Estimates, from a fitted model

Columns: ML-estimated formation enthalpy [eV/atom]; ML-estimated thermal conductivity [W/(m K)]; ML-estimated Young's modulus E [GPa]
Cl6 Os1 Rb2 -1.45, 0.81, 18.3
Ce1 P3 -0.96, 3.05, 102
Cl26 Ga2 K8 Re3 -1.58, 0.69, 20.3
Dy6 Mo6 Na2 O24 Ti1 -2.90, 2.41, 176
H2 S7 Te2 0.01, 1.23, 21.0
Br1 O1 Tb1 -3.27, 3.14, 70
Fe5 La1 0.00, 12.6, 118
Ag1 Rb1 S1 -0.79, 0.81, 31.5
H3 N10 Nb1 0.23, 2.43, 26.3
Pd1 Si2 -0.33, 29.5, 129
Cs1 Se1 -1.15, 0.69, 17.1
aluminum molybdate -2.37, 4.64, 79
I1 O1 Tb1 -3.00, 2.86, 58
Cu1 Sb2 (space group I4_1/amd) -0.03, 26.3, 83
Ba1 Rb2 Se4 Sn1 -1.36, 0.74, 26.7
Bi6 O1 -0.21, 7.7, 43.2
Ni0.08Zn0.92 (space group Fm-3m) -0.12, 68, 119
HfCu -0.19, 29.3, 134
C3 Cs1 0.11, 4.91, 22.7
Cu2 Fe1 S7 Sn1 Tb2 -1.19, 1.09, 76
Br1 Er1 O1 -3.28, 3.73, 67
lithium hexafluoroferrate (space group C2/c) -2.95, 3.24, 81
HNO3 -0.43, 2.07, 20.3
ordered Na0.5Rb0.5I -1.59, 0.95, 15.8
Br6 Rb2 S1 -0.95, 0.65, 19.7
Ca6 K6 S4 Se5 -1.91, 2.28, 47.5
N1 Na1 O1 Si1 (space group P2_1/m) -1.97, 6.7, 148
B1 N3 Sr3 -1.04, 3.37, 62
bromine monochloride -0.12, 1.24, 11.9
K1 Li1 Na2 O5 S1 -2.13, 1.27, 55
Mo2.2Pt1.8 -0.29, 20.5, 357
Rb3Na(MoS4)2 -1.02, 1.07, 19.5